Estimated by a model fitted to DFT

Fm-3m Pt(110) on Pm-3n V3Si(100) was studied in ML-r2SCAN+rVV10, where its work of separation equals 5.96 J/m².
TiSi (001) on Lu (10-11) was studied in ML-r2SCAN+rVV10, where its work of separation equals 3.19 J/m².
AlAs (111)A on BaS3 (101) was studied in ML-r2SCAN+rVV10, where its work of separation equals 0.71 J/m².
MoC (10-11) on InI (111) was studied in ML-r2SCAN+rVV10 (remark: this method failed a lab check: work of separation), where its work of separation equals 1.2 J/m².
Within ML-r2SCAN+rVV10, a film of Ce (001) on S-terminated 211 MAX-structured Ti2SC (0001) (remark: this method has passed no lab check, and failed one on pairs that react) is found to have a work of separation of 3.21 J/m².
Within ML-r2SCAN+rVV10, Pm-3m ZrIr3(111) on Cmcm ScGe(010) is found to have a work of separation of 3.25 J/m².
LaBi (100) on Ti3InN (100) was studied in ML-r2SCAN+rVV10, where its work of separation equals 1.39 J/m².
C2/m Pt3Si(110) on I4/mcm Mo5Ge3(110) was studied in ML-r2SCAN+rVV10, where its work of separation equals 3.92 J/m².
Within ML-r2SCAN+rVV10, P63/mmc Mg(0001) on P21/c ZnAs2(100) (remark: this method failed a lab check: work of separation) is found to have a work of separation of 0.83 J/m².
TmTl (110) on SrZn2As2 (0001) was studied in ML-r2SCAN+rVV10 (remark: this method failed a lab check: work of separation), where its work of separation equals 1.55 J/m².
a film of Cr (110) on scheelite-structured CaMoO4 (112) was studied in ML-r2SCAN+rVV10 (remark: this method failed a lab check: a work of adhesion's change between two substrates), where its work of separation equals 1.43 J/m².
Within ML-r2SCAN+rVV10, MgO2H2 (0001) on Li2O (111) is found to have a work of separation of 0.79 J/m².